Estimated by a model fitted to DFT

ML-estimated r2SCAN+rVV10 run on NbAu2(10-10) with a Ru(0001) overlayer finished: work of separation = 5.4 J/m²
ML-estimated r2SCAN+rVV10 run on cubic C(100) with a ThSe2(100) overlayer finished: work of separation = 1.7 J/m²